All results below come from a machine-learned surrogate that estimates what the named method would give; none is a calculation or measurement. Some random noise has been added.

We consider Ta (110) in contact with Fe2P-type Pd₂Si (101̄1) across an interface containing 3.5e14 N atoms per square centimetre (remark: not checked against measurements), for which the ML-estimated r2SCAN meta-GGA work of separation is 2.5 J/m^2.
We consider a substitutional In atom at the interface of Si (110) with an overlayer of CuAl (remark: an idealized interface), for which the ML-estimated r2SCAN meta-GGA segregation energy (energy change on moving the dopant from inside the semiconductor to its most stable interface site) is -1.5 eV.
The ML-estimated HSE06 hybrid DFT prediction for the trap binding energy (last interstitial only, all species neutral, positive if trapped) of the defect in diamond cubic Si (Fd-3m) made by adding an interstitial Li atom to the vacancy-centred Ge2V cluster is 1.6 eV.
The short answer is that the ML-estimated HSE06 hybrid DFT E_b (positive if bound) for neutral defects for a complex of a Li atom occupying a B lattice site and Nb in an interstitial position (Li_B–Nb_i) in cubic boron arsenide is 2.9 eV.
Question: For a defect pair of an interstitial zirconium atom and a substitutional phosphorus dopant in Ge, what is the pair binding energy for neutral pair from neutral constituents (isolated defects minus complex) in ML-estimated HSE06 hybrid DFT? Answer: about 0.7 eV.
In ML-estimated r2SCAN+rVV10, the work of separation (relaxed, with the impurity staying on whichever surface gives the lower energy) associated with Rh (111) on orthorhombic perovskite-type SrHfO₃ (001) with 9.6 atoms/nm² of N where the two meet (remark: this method failed a lab check: a work of adhesion's change between two substrates) is 0.8 J/m^2.
As for a layer of Sn (100) on a substrate of litharge-type SnO (001) with 13.9 P atoms per square nanometre sandwiched between them (remark: not checked against measurements), the relaxed work of separation with ML-estimated r2SCAN meta-GGA comes out at 0.1 J/m^2.
ML-estimated r2SCAN meta-GGA puts the segregation energy (minimum dopant energy over interface sites minus its energy within the semiconductor) for an interstitial W atom in the interfacial region of Rh₂Si/Si (111) (remark: an idealized interface) at about -2.8 eV.
The entry for the (S_O + Nb_i) complex in Cu2O (cuprous oxide) (No. 224) records the ML-estimated HSE06 hybrid DFT binding energy (neutral pair from neutral constituents, energy cost of separating the pair) as -0.4 eV.
Note on a vacancy of Si next to Mg on Si's site in diamond cubic Si (Fd-3m): binding energy (energy cost of separating the pair) for neutral defects with ML-estimated HSE06 hybrid DFT is 2.3 eV.
The ML-estimated HSE06 hybrid DFT functional places the interstitial-to-cluster binding energy for an interstitial Ru atom attached to a vacant site bordered by two Ge in substitutional positions in Si (remark: all defects neutral) at about 3.7 eV.
Based on ML-estimated HSE06 hybrid DFT, the sequential binding energy (energy with which the preformed neutral cluster holds one further neutral interstitial) for Si-I containing the Zn interstitial attached to a monovacancy with four S substituted in its first shell is estimated at about 0.8 eV.
When Au (001)/rhenium diboride-type ReB₂ (101̄0) with H at a coverage of 0.12 ML between film and substrate (remark: not checked against measurements) is treated with ML-estimated r2SCAN meta-GGA, the relaxed separation energy per unit area is 2.1 J/m^2.
Using ML-estimated HSE06 hybrid DFT, we find that the pair binding energy (positive if bound) for neutral pair from neutral constituents for a nearest-neighbor C_O–O_i pair in beta-gallium(III) oxide is 2.8 eV.
